Al9As6Pt20Rh5 (I4/mmm)
functional: ML-r2SCAN meta-GGA
bulk modulus: 189 GPa

amorphous 78.6Nb2O5-21.4ZrO2 (mol%)
functional: ML-r²SCAN+rVV10
remark: a learned potential made the glass
E-modulus: 71 GPa

amorphous Co88B6Fe6 alloy
functional: ML-r2SCAN meta-GGA
remark: a learned potential made the glass; the modulus is about 15% above a fully relaxed glass's
E-modulus: 157 GPa

MoCaO4 (I41/a), point defect Mn_Mo
functional: ML-r²SCAN with HSE06 band edges
remark: further charges may be stable
trap level E_t − E_v (−1/0): 2.49 eV